# A fitted model's guesses for known or invented materials (not simulated directly)

amorphous B26.5Ca16.9O56.6; ML-r²SCAN+rVV10 (remark: a learned potential made the glass); Young's modulus E: 63 GPa
ordered RbMg0.5Zn0.5AgSe2 (Cmme); ML-r²SCAN+rVV10; formation energy from the elements: -1.0 eV/atom
Tl2HgSiSe4 (I-42m), point defect Tl_Si; ML-r²SCAN+rVV10 with HSE06 band edges (remark: further charges may be stable); (+1/0) defect level above the top of the valence band: 0.1 eV
Li2CeHgBr8 (P2/m); ML-HSE06; predicted band gap: 1.9 eV
amorphous Si15.6Ta12.7Al3.5O68.2; ML-HSE06 (remark: a learned potential made the glass); predicted Eg (with band tails): 5.0 eV
K4CuAuSb2 (C2/m); ML-r²SCAN+rVV10; effective hole mass: 2.1 m_e
BaSrPN3 (Cc); ML-r²SCAN+rVV10; formation energy from the elements: -1.2 eV/atom
Sc3ZnIn (Cmcm), (001) surface; ML-r²SCAN; energy of carbon adsorption with the regularized-restored SCAN (r²SCAN) functional: 0.7 eV